Properties predicted by machine learning for real and hypothetical materials (not calculations).

compound, theory, valence offset (film less substrate) [eV]
F-43m CdS(100) on P-421m BaS3(100), ML-r2SCAN+rVV10 with HSE06 band edges, -0.4